TiAl(101) coating on corundum-structured In2O3(0001)
functional: ML-r²SCAN+rVV10 with HSE06 band edges
electron barrier: -0.7 eV

amorphous P43Sb11Se46
functional: ML-r²SCAN with HSE06's shift
remark: a learned potential made the glass; this method failed a lab check
estimated Tauc gap: 1.4 eV

monolayer PdS2 on TiN(100)
functional: ML-r²SCAN+rVV10 with HSE06 band edges
remark: this method failed a lab check
electron barrier: 0.6 eV

CaO in Fm-3m, N on O's site
functional: ML-HSE06
remark: further charges may be stable
transition level above valence band (+1/0): 1.0 eV

orthorhombic BiTaO4(010)/cubic NbRuSb(100)
functional: ML-r²SCAN+rVV10 with HSE06 band edges
valence offset (film less substrate): -2.6 eV

ScTiN2 in P4/nmm
functional: ML-r²SCAN
resistivity at 300 K: 24 μΩ cm

orthorhombic TiCoLa2S5 (100) surface in #62
functional: ML-r²SCAN+rVV10
ionization potential: 4.7 eV

orthorhombic SiAs4O12 in #65
functional: ML-r²SCAN
formation energy: -1.4 eV/atom

triclinic MgAs2F12 in #2, V_Mg migration, ion charge: 2, path: the easiest
functional: ML-HSE06 on a learned potential's paths
migration barrier: 1.7 eV

tetragonal ZnCuSc2 in #123
functional: ML-r²SCAN
estimated band gap: 0.0 eV

Pb(111) coating on InTaO4(010)
functional: ML-r²SCAN+rVV10
remark: this method failed a lab check
work of separation: 0.7 J/m²

triclinic CoCaP2O7 in #1
functional: ML-HSE06
estimated band gap: 4.9 eV

71.4SiO2·18.7ZrO2·9.9B2O3 glass
functional: ML-r²SCAN+rVV10
remark: a learned potential made the glass
formation energy: -3.0 eV/atom

Ru2Ge3 in Pbcn, Sb on Ge's site
functional: ML-HSE06
remark: further charges may be stable
transition level above valence band (+1/0): 0.8 eV

Y4TeSe2S in P2/m
functional: ML-r²SCAN+D4
shear modulus: 40 GPa

a-SiO2/a-HfO2 interface with Ga–P oxide interlayer (cation ratio 75:25)
functional: ML-r²SCAN
remark: a learned potential made the glass; this method failed a lab check; the HfO2 is largely crystalline
threshold shift: 0.00 V

hexagonal SrNaP (0001) surface in #189
functional: ML-r²SCAN+rVV10
ionization potential: 2.5 eV

orthorhombic Pt15IrSn4AlNb in #38
functional: ML-r²SCAN
estimated band gap: 0.0 eV

W(110) coating on baddeleyite-structured ZrO2(001)
functional: ML-r²SCAN+rVV10 with HSE06 band edges
electron barrier: 1.2 eV

66.3SiO2·26.7ZrO2·7P2O5 glass
functional: ML-r²SCAN+rVV10
remark: a learned potential made the glass
density: 2.9 g/cm³

cubic GaAs(110)/cubic ZnTe(110)
functional: ML-r²SCAN+rVV10 with HSE06 band edges
valence offset (film less substrate): 0.3 eV

ZnO/Ga0.875Al0.125N heterojunction, pseudomorphic on ZnO(10−10)
functional: ML-HSE06 + SOC
remark: this method failed a lab check
hole barrier from the first layer into the second: 0.1 eV

O solute in Rh at 650 K
functional: ML-r²SCAN
free energy of segregation to grain boundaries: -1.2 eV

orthorhombic Pb2Pt5In3Y3 in #65
functional: ML-r²SCAN
plasma frequency: 3.8 eV